formula  space group  system  method  result
ordered SiTe1.5Se0.5  Cm, monoclinic  -  ML-r2SCAN and r2SCAN+rVV10  ionic dielectric constant 1.26
Ag2 Mn1 S4 Si1  Pmn21, orthorhombic  (120)-oriented surface  ML-r²SCAN  estimated Eg(surface) 1.91 eV